Surrogate-model predictions

- ThTe (111) [Pm$\bar{3}$m]/InSe (0001) [P6$_{3}$/mmc] interface: ML-estimated r2SCAN+rVV10 (remark: this method failed a lab check: work of separation) work per unit area to separate the interface into two free surfaces 2.3 J m-2